Tl-Sn compound TlSn$_2$ (space group I4$_1$/a); ML-r2SCAN+rVV10; maximum phonon gap width Δω$_{max}$: 3 cm^-1
SrCdSbF (space group P4/nmm); ML-r2SCAN; maximum phonon gap width Δω$_{max}$: 6 cm^-1
Mn2CrO6 (space group C2/m); ML-r2SCAN+rVV10; maximum phonon gap width Δω$_{max}$: 0 cm^-1
Fe$_3$Cu$_3$Si$_4$P$_{20}$Os$_2$ (space group P2/m); ML-r2SCAN; maximum phonon gap width Δω$_{max}$: 9 cm^-1
Sn(ICN)2 (space group P-1); ML-r2SCAN+rVV10; maximum phonon gap width Δω$_{max}$: 1380 cm^-1
gadolinium molybdenum oxide (Gd$_2$Mo$_2$O$_7$) (space group I4$_1$/a); ML-r2SCAN+U; maximum phonon gap width Δω$_{max}$: 41 cm^-1
rhenium yttrium oxide (ReYO$_5$) (space group Pcca); ML-r2SCAN+U; maximum phonon gap width Δω$_{max}$: 142 cm^-1
strontium chromium carbide (Sr$_3$CrC$_3$) (space group P6$_3$/m); ML-r2SCAN; maximum phonon gap width Δω$_{max}$: 395 cm^-1
Zr5PdSb3 (space group P63/mcm); ML-r2SCAN; maximum phonon gap width Δω$_{max}$: 0 cm^-1
strontium barium indium oxide (SrBaIn$_4$O$_8$) (space group R3m); ML-r2SCAN; maximum phonon gap width Δω$_{max}$: 16 cm^-1
Lu$_3$NbCo$_3$SbO$_{14}$ (space group Cmcm); ML-r2SCAN; maximum phonon gap width Δω$_{max}$: 5 cm^-1
Hf2Au (space group I4/mmm); ML-r2SCAN; maximum phonon gap width Δω$_{max}$: 0 cm^-1
Na$_{28}$Li$_{14}$Zn$_4$Ni$_2$O$_{27}$ (space group P2$_1$); ML-r2SCAN+U; maximum phonon gap width Δω$_{max}$: 15 cm^-1
AlGaPN (space group C2); ML-r2SCAN+rVV10; maximum phonon gap width Δω$_{max}$: 44 cm^-1
Te$_3$In (space group Pm$\bar{3}$m); ML-r2SCAN; maximum phonon gap width Δω$_{max}$: 0 cm^-1
ZnAl2TeSe3 (space group P1); ML-r2SCAN+rVV10; maximum phonon gap width Δω$_{max}$: 72 cm^-1
ZnAsSeO$_2$ (space group C2/m); ML-r2SCAN+rVV10; maximum phonon gap width Δω$_{max}$: 85 cm^-1
yttrium copper silicide (Y$_3$Cu$_4$Si$_4$) (space group Immm); ML-r2SCAN; maximum phonon gap width Δω$_{max}$: 38 cm^-1
GeVO$_3$ (space group P$\bar{1}$); ML-r2SCAN+U; maximum phonon gap width Δω$_{max}$: 30 cm^-1
BiCa$_2$BP$_2$O$_{10}$ (space group Cm); ML-r2SCAN+U; maximum phonon gap width Δω$_{max}$: 147 cm^-1
sodalite-type Li$_4$Al$_3$Si$_3$O$_{12}$Cl; ML-r2SCAN; maximum phonon gap width Δω$_{max}$: 142 cm^-1
lead iron protactinium oxide (PbFe$_2$PaO$_8$) (space group I$\bar{4}$m2); ML-r2SCAN+U; maximum phonon gap width Δω$_{max}$: 62 cm^-1
lanthanum telluride (La$_2$Te$_3$) (space group Fddd); ML-r2SCAN+rVV10; maximum phonon gap width Δω$_{max}$: 2 cm^-1
CuTiO$_2$(TeO$_3$) (space group P2$_1$2$_1$2$_1$); ML-r2SCAN; maximum phonon gap width Δω$_{max}$: 33 cm^-1
potassium beryllium nitride (K$_4$BeN$_2$) (space group R$\bar{3}$m); ML-r2SCAN+rVV10; maximum phonon gap width Δω$_{max}$: 546 cm^-1
La$_3$Ga$_4$Ni$_5$SbP$_6$ (space group P6/mmm); ML-r2SCAN+rVV10; maximum phonon gap width Δω$_{max}$: 23 cm^-1
LiBSe$_2$ (space group I$\bar{4}$2d); ML-r2SCAN; maximum phonon gap width Δω$_{max}$: 166 cm^-1
Ag-Mg compound Ag$_3$Mg (space group Pm$\bar{3}$m); ML-r2SCAN; maximum phonon gap width Δω$_{max}$: 27 cm^-1
Ba$_2$Cd$_2$TeMoO$_{12}$ (space group Immm); ML-r2SCAN+U; maximum phonon gap width Δω$_{max}$: 56 cm^-1
platinum titanium sulfide (PtTi$_2$S$_4$) (space group C2/m); ML-r2SCAN; maximum phonon gap width Δω$_{max}$: 13 cm^-1
Sr$_2$MgTeO$_6$ (space group R$\bar{3}$m); ML-r2SCAN; maximum phonon gap width Δω$_{max}$: 72 cm^-1
CaPb3Cl8 (space group R-3m); ML-r2SCAN+U+rVV10; maximum phonon gap width Δω$_{max}$: 8 cm^-1